Values estimated by a neural network

[ML-r²SCAN+rVV10 with HSE06 band edges] samarium mercury tungsten oxide (SmHgW2O8) [P-1], oxygen-site vacancy (V_{O}), at the defect's most favorable μ limit (remark: further charges may be stable): formation energy with Fermi level in mid gap = 1.95 eV
[ML-r2SCAN] strontium palladium silicide (Sr4Pd4Si) [P4_2/n]: plasma frequency = 2.40 eV